ML-DFT-r2SCAN gives La3MgIn in Cmcm a bare plasma frequency ωpl of 2.32 eV.
ML-DFT-r2SCAN predicts that Cr2Ni9Sb in P4/mmm has a bare plasma frequency ωpl of 2.72 eV.
ML-DFT-r2SCAN gives La27Nb3In9C7 in P-3m1, #164 a bare plasma frequency ωpl of 1.56 eV.
ML-DFT-r2SCAN predicts that Y3PdSn4 in P-6 has a plasma energy ħω_p (r2SCAN) of 2.97 eV.
ML-DFT-r2SCAN predicts that RhIr3La4 in P4/mmm, #123 has a bare plasma frequency ωpl of 3.26 eV.
ML-DFT-r2SCAN predicts that La6Mg5In in Cmmm has a bare plasma frequency ωpl of 2.38 eV.
ML-DFT-r2SCAN gives La2Si3Mn5 in Cmc2_1, #36 a bare plasma frequency ωpl of 1.24 eV.
ML-r²SCAN+rVV10 gives CoCrSe2 in Pmm2, #25 a bare plasma frequency ωpl of 1.47 eV.
ML-DFT-r2SCAN gives Y12In7Ge16Sb in C2/m, #12 a bare plasma frequency ωpl of 2.83 eV.
ML-r²SCAN+rVV10 gives Pt8Cu3Ag5 in R-3m, #166 a bare plasma frequency ωpl of 6.20 eV.
ML-r²SCAN+U gives FeCr3(PO4)6 in P1, #1 a bare plasma frequency ωpl of 0.48 eV.
ML-DFT-r2SCAN predicts that Ca3Pd4Al2 in C2/m, #12 has a bare plasma frequency ωpl of 4.58 eV.
ML-DFT-r2SCAN predicts that SrPd4Ga2 in P4_2/mnm, #136 has a bare plasma frequency ωpl of 4.50 eV.
ML-DFT-r2SCAN predicts that Sm2Fe3Si5 in P4/mnc, #128 has a bare plasma frequency ωpl of 1.41 eV.
ML-DFT-r2SCAN predicts that MgAl3Be in Pm-3m, #221 has a bare plasma frequency ωpl of 7.98 eV.
ML-DFT-r2SCAN predicts that HfSc6InFeCo4 in Cmmm, #65 has a bare plasma frequency ωpl of 3.18 eV.
ML-r²SCAN, from the Fermi surface gives ThRe3O3 in Fmm2, #42 an average Drude plasma frequency of 2.54 eV.
ML-DFT-r2SCAN predicts that Sc5VPd6 in Immm, #71 has a bare plasma frequency ωpl of 3.47 eV.
ML-DFT-r2SCAN gives Ga3CuNi14MoRu3 in Amm2, #38 a bare plasma frequency ωpl of 2.57 eV.
ML-DFT-r2SCAN predicts that NbAl4Fe2Ge6C2 in P2/m, #10 has a bare plasma frequency ωpl of 2.61 eV.
ML-DFT-r2SCAN predicts that MgRh6Ge3Au in P-6m2 has a bare plasma frequency ωpl of 3.33 eV.
ML-DFT-r2SCAN gives Fe2N (diiron nitride) in I4_1/amd, #141 a bare plasma frequency ωpl of 2.75 eV.
ML-DFT-r2SCAN predicts that Ca2Ag5Sn4Au in P4_2/nnm, #134 has a bare plasma frequency ωpl of 4.87 eV.
ML-r²SCAN+U gives HfMnCr6PdO17 in P-31c a bare plasma frequency ωpl of 0.80 eV.